Please note that all values here are machine-learned estimates of the indicated method's results, not actual calculations or measurements. Some random noise has been added.

At the ML-predicted DFT-r2SCAN level, the interface segregation energy (lowest-energy interface site minus semiconductor bulk site) for an extra ruthenium atom between lattice sites at the junction of Sb and Si(110) (remark: an idealized interface) is -0.7 eV.
As for aluminum occupying one Si site at the amorphous Ga2O3/Si(100) interface (remark: an idealized interface; a learned potential made the glass), the segregation energy (minimum dopant energy over interface sites minus its energy within the semiconductor) with ML-predicted DFT-r2SCAN comes out at about -0.57 eV.
Modelling the cobalt interstitial at the plane of contact between LaGe (relaxed from COD 7222537) and Si(100) (remark: an idealized interface) with ML-predicted DFT-r2SCAN, one finds that the interface segregation energy (referenced to the dopant inside the semiconductor, negative if the best interface site attracts it) is -2.0 eV.
Note that the ML-predicted DFT-r2SCAN interfacial dopant segregation energy for an interstitial manganese atom at the amorphous Al0.8Y0.2O1.5/Ge(100) interface (remark: an idealized interface; a learned potential made the glass) is -1.1 eV.
For reference, the ML-predicted DFT-r2SCAN interfacial segregation energy (energy at the preferred interface site, taking the semiconductor interior as zero) for the C_i defect where Cr3Si meets SiGe(100) (remark: an idealized interface) is -2.5 eV.
Within the ML-predicted DFT-r2SCAN approximation, the interface segregation energy (lowest-energy interface site minus semiconductor bulk site) for a substitutional selenium atom at the plane of contact between NiGe and Si(111) (remark: an idealized interface) takes the value about -1.5 eV.
Using ML-predicted DFT-r2SCAN, we find that the energy of segregation (dopant at the optimal interface site minus dopant in the semiconductor) for the WSi2 (MoSi2 type)/Ge(110) interface with the Si_Ge substitutional defect (remark: an idealized interface) is about 0.1 eV.
Checked the ML-predicted DFT-r2SCAN energy of segregation (dopant at the optimal interface site minus dopant in the semiconductor) for an extra scandium atom between lattice sites placed at the HfGe-on-Si(100) interface (remark: an idealized interface) and got -3.6 eV.
Question: For zirconium at an interstitial site at the interface of Si(100) with an overlayer of amorphous Ba0.8La0.2O1.1 (remark: an idealized interface; a learned potential made the glass), what is the interface segregation energy in ML-predicted DFT-r2SCAN? Answer: -0.9 eV.
Result for interstitial aluminum at the junction of ScSi and Ge(110) (remark: an idealized interface), ML-predicted DFT-r2SCAN level, interfacial segregation energy: about -3.56 eV.
Result for carbon at a site normally held by Si at the junction of ScRh3 (relaxed from COD 2310176) and Si(110) (remark: an idealized interface), ML-predicted DFT-r2SCAN level, bulk-to-interface segregation energy: -0.90 eV.
ML-predicted DFT-r2SCAN puts the segregation energy (best interface site versus semiconductor bulk, negative values favour pile-up) for the carbon interstitial at the plane of contact between ScSi and Ge(100) (remark: an idealized interface) at -3.9 eV.
As for the HfC/SiGe(100) interface with a single lithium interstitial (remark: an idealized interface), the interfacial segregation energy with ML-predicted DFT-r2SCAN comes out at -1.2 eV.
For the segregation energy (best interface site versus semiconductor bulk, negative values favour pile-up) for interstitial sodium at the MoSi2/Ge(111) interface (remark: an idealized interface), the ML-predicted DFT-r2SCAN value is 0.20 eV.
